Surrogate-model predictions

HfO₂ (Pca2₁), Al_Hf-Na_Hf complex by ML-predicted HSE06 → pairing energy (positive means attraction) for (Al_Hf–Na_Hf)⁻ formed from Al_Hf⁰ + Na_Hf⁻ 1.31 eV
rhombohedral LaAlO3 (R-3c), Mg on Al's site next to Sc on Al's site by ML-predicted HSE06 (remark: shallow levels aren't counted) → transition level ε(2+/+) measured from the VBM 0.14 eV